Estimated by a model fitted to DFT

Formula & Method & Remark & Ideal work of separation (W$_{sep}$) [J/m²] \\
\hline
LaNi$_{2}$ (110) with an YGe (010) overlayer & ML-estimated r2SCAN+rVV10 & - & 2.5 \\
CaZnF$_{4}$ (001) with a TiSi (110) overlayer & ML-estimated r2SCAN+rVV10 & this method failed a lab check: work of separation & 1 \\
P63/mmc Tl(0001) on P41212 SiO2(001) & ML-estimated r2SCAN+rVV10 & this method failed a lab check: work of separation & 0.8 \\
P63/mmc CuScO2(11-20) on Ibam SiS2(110) & ML-estimated r2SCAN+rVV10 & - & 0.5 \\
P-6m2 MoP(10-11) on Cmce Ga(100) & ML-estimated r2SCAN+rVV10 & - & 2.5 \\
I222 Ag2BaSnSe4(010) on Fdd2 Ag2O3(110) & ML-estimated r2SCAN+rVV10 & - & 1.7 \\
MoSe$_{2}$ (0001) with a ScAl$_{3}$C$_{3}$ (0001) overlayer & ML-estimated r2SCAN+rVV10 & - & 1.3 \\
TaRuSb (100) with a TiN (100) overlayer & ML-estimated r2SCAN+rVV10 & this method failed a lab check: work of separation & 2.1 \\